# Neural-network predictions for known or invented materials (not simulated directly)

GaZnRhMn (space group No. 216) / ML-DFT (r2SCAN) / formation energy per atom -0.41 eV per atom
NaSbO₃/LaScO₃ heterojunction grown on SrTiO₃(001) / an ML model of a dielectric-dependent hybrid + spin-orbit coupling (remark: this method failed a lab check) / conduction band offset (LaScO₃ relative to NaSbO₃) 3.70 eV
(0001)-oriented MoGe₂N₄ surface (space group No. 194) / ML-r2SCAN+rVV10 / ionisation energy 5.48 eV
InKS₂ (space group No. 194) / ML-DFT (r2SCAN) / κ_L (avg., isotopically pure, 300 K, r2SCAN-BTE) 2.96 W m-1 K-1